crystal; symmetry; theory; remark; result
P213 RuSi(100) on P42/mnm MnF2(100); -; ML-r²SCAN+rVV10 with HSE06 band edges; -; valence band offset Ev(RuSi) − Ev(MnF2) 2.0 eV
Hg4O(AsO4)2; P21/c; ML-r²SCANh; -; ε_inf 4.0
tetragonal PbCdBrF3; I-42m; ML-r2SCAN meta-GGA; -; hole effective mass 2.0 m_e
interface between Ni(111) and SrMoO3(110); -; ML-r²SCAN+rVV10; this method failed a lab check; interfacial work of separation 2.1 J m⁻²
tetragonal W7Ta8As4; I4/mmm; ML-r2SCAN meta-GGA; -; plasma frequency ωp 3.4 eV
orthorhombic Rh4CuCr3; Pnma; ML-r2SCAN meta-GGA; -; shear modulus of elasticity 93 GPa
amorphous Al53Si29Sr9Li9 oxide; -; ML-r²SCAN+rVV10; a learned potential made the glass; density ρ 2.9 g/cm3
junction between AlSb and In0.75Al0.25As0.4375Sb0.5625 (substrate: GaSb(001)); -; ML-HSE06 + spin-orbit coupling; this method failed a lab check; valence band offset Ev(AlSb) − Ev(In0.75Al0.25As0.4375Sb0.5625) -0.2 eV